Properties predicted by machine learning for materials that may not exist (not simulated directly).

When the (201̄) surface plane of Hf₅O₁₅Ra₄Sr (No. 8) is calculated with ML-DFT-r2SCAN, the valence band maximum below the vacuum level is 4.80 eV.

We ran ML-DFT-r2SCAN on the (101) surface plane of thallium monoselenide (No. 140) and found that its valence band maximum below the vacuum level is 4.77 eV.

We ran ML-DFT-r2SCAN on the (101̄1) surface plane of 1T-Li₂NiO₂ and found that its valence band maximum below the vacuum level is 3.59 eV.

We ran ML-DFT-r2SCAN on the (100) surface plane of Cu₃O₂Se₂Ta (No. 216) and found that its valence band maximum below the vacuum level is 4.72 eV.

We ran ML-DFT-r2SCAN on the (201̄) surface plane of H₃KNa₂O₃ (No. 11) and found that its valence band maximum below the vacuum level is 4.11 eV.

When the (021) surface plane of Hg₂Se₄Sn (No. 63) is calculated with ML-r²SCAN+rVV10, the valence band maximum below the vacuum level is 5.78 eV.

We ran ML-r²SCAN+rVV10 on the (010) surface plane of AuC₆O₄N₆H₄ (No. 14) and found that its valence band maximum below the vacuum level is 6.69 eV.

When the (010) surface plane of Bi₂La₆O₁₄Zr (No. 1) is calculated with ML-DFT-r2SCAN, the valence band maximum below the vacuum level is 4.60 eV.

When the (001) surface plane of Li₆O₇Ti₂ (No. 15) is calculated with ML-DFT-r2SCAN, the valence band maximum below the vacuum level is 4.95 eV.

We ran ML-DFT-r2SCAN on the (012) surface plane of Ga₂MgO₁₀Ti₃ (No. 2) and found that its valence band maximum below the vacuum level is 7.34 eV.

When the (0001) surface plane of BiCu₃Rb₂Sr₂ (No. 166) is calculated with ML-r²SCAN+rVV10, the valence band maximum below the vacuum level is 1.92 eV.

When the (010) surface of Sr2Ga2Ge2P15H3 (P-1) is calculated with ML-DFT-r2SCAN, the valence band maximum below the vacuum level is 4.51 eV.